Properties predicted by machine learning for materials that may not exist (not simulated directly)

With ML-r2SCAN+rVV10, we obtain for amorphous 59.2HfO2–26.1Y2O3–14.8Nb2O5 (mol%) (remark: a learned potential made the glass) a mass density ρm of 6.93 g/cm³.

With ML-r2SCAN+rVV10, we obtain for olivine-type Mg2GeS4 (remark: without LO-TO splitting) a highest optical phonon frequency at Γ of 440 cm^-1.

With ML-r2SCAN with HSE06 band edges, we obtain for a Pb-on-Bi substitution in Ta2Bi2SrO9 in Cmc21 (in the growth that favours it most) (remark: further charges may be stable) a defect formation energy at mid-gap of 0.33 eV.

Calculations on VCuK2Te2S2 in Fdd2 (temperature: 300) with ML-r²SCAN yield an isotope-pure κph at T = 300 K, averaged over directions (BTE, r2SCAN) of 0.50 W/(m K).

With ML-r2SCAN+rVV10, we obtain for Bi7Sr12O5 in Cmme a rigidity modulus of 23.1 GPa.

With ML-r²SCAN, we obtain for CuFe6Al19Hf in Pmm2 a formation energy from the elements of -0.22 eV atom⁻¹.

Calculations on crystalline Hf3TiC4/a-Al2O3, with 4.5 interfacial O atoms per nm² with ML-r²SCAN (remark: a learned potential made the glass; this method failed a lab check) yield an eWF of 3.65 eV.

With ML-r²SCAN, we obtain for the (0001) surface plane of ErSrBO4 in P3 a surface energy per unit area of 1.03 J m-2.

With ML-HSE06, we obtain for Ga4Tl2O9 in P63/mcm a static k value of 15.6.

With ML-HSE06+SOC, we obtain for the interface of Hg0.3125Zn0.3125Cd0.375S0.1875Se0.8125 with InP, coherently strained to (001)-oriented GaAs (remark: this method failed a lab check) a CBO (second layer relative to the first layer) of 0.61 eV.

With ML-r2SCAN with HSE06 band edges, we obtain for Rh2Si on GaN(000-1) (remark: this method failed a lab check) an n-type barrier height of 1.05 eV.

Calculations on the (131) surface plane of PbMg3Sr3IN2 in Cmmm with ML-r²SCAN yield a work function of 2.83 eV.

With ML-r2SCAN+U, we obtain for W3NiMg5CaO11 in Cmcm an estimated E_gap of 1.92 eV.

Calculations on NaCuNiSnO4 in P2/m with ML-r²SCAN yield a rigidity modulus of 55 GPa.

Calculations on Cu3HoBa2O6 in P4/mmm with ML-HSE06 (remark: 4f levels left out) yield an estimated E_gap of 2.40 eV.

Calculations on the (10-17) surface plane of Pb2PdNa6 in R-3m with ML-r²SCAN yield a surface energy per unit area of 0.33 J m-2.

With ML-r2SCAN, quasi-harmonic to first order, we obtain for In6C5N in P3m1 a r2SCAN-calculated average linear thermal expansivity at T = 300 K of 9.1 10⁻⁶/K.

Calculations on Fe34Pt34B12W20 glass with ML-r²SCAN (remark: a learned potential made the glass) yield a mass density ρm of 14.32 g/cm³.

Calculations on Fe(110) on BaO-ended BaSnO3(001) (cubic perovskite structure) with ML-r2SCAN+rVV10 (remark: this method failed a lab check) yield an interfacial cleavage energy of 0.97 J m-2.

With ML-r2SCAN+rVV10, we obtain for SiCH3 in P-3 a K0 of 22.6 GPa.

Calculations on amorphous Ge17As14Sb7Te62 with ML-r2SCAN+rVV10 (remark: a learned potential made the glass) yield a tensile modulus of 20.5 GPa.

Calculations on the (10-14) surface plane of Ag2In2Y3 in R-3m with ML-r²SCAN yield a work function of 3.45 eV.

Calculations on the (100) surface plane of ordered Si0.5Ge0.5 in C2/m with ML-r²SCAN yield a valence band maximum below the vacuum level of 4.90 eV.

Calculations on a missing S atom in Ag6Cr3O20S4 in C2/c with ML-HSE06 (remark: further charges may be stable) yield an acceptor ionization energy (-/0) of 0.88 eV.

Calculations on amorphous Si0.96Y0.04O0.699N0.854 with ML-r2SCAN+rVV10 (remark: a learned potential made the glass) yield a tensile modulus of 171 GPa.

With ML-HSE06, we obtain for Ti on O's site in ZrTi3O8 in C2/c (remark: further charges may be stable) an acceptor ionization energy (-/0) of 3.76 eV.

Calculations on NbAlBa2O6 in Fm-3m (at 300 K) with ML-r²SCAN yield a lattice thermal conductivity without isotope scattering of 8.9 W/(m K).

With ML-r²SCAN, we obtain for amorphous SiO2/HfO2 with a mixed-oxide dipole layer (75% V, 25% Ti) (remark: a learned potential made the glass; this method failed a lab check; the HfO2 is largely crystalline) a threshold voltage shift ΔVth of -0.220 V.

With ML-r²SCAN, we obtain for BaRbB3O6 in P6322 a static k value of 6.23.

With ML-r2SCAN+rVV10, we obtain for the (111) surface plane of CuRbSe2 in C2/m a work function of 4.24 eV.

With ML-r²SCAN, we obtain for Na2O2 in I41/acd an estimated E_gap of 2.87 eV.

Calculations on the (100) surface of Pt3Sn2 in Pnma with ML-r²SCAN yield a surface energy per unit area of 1.09 J m-2.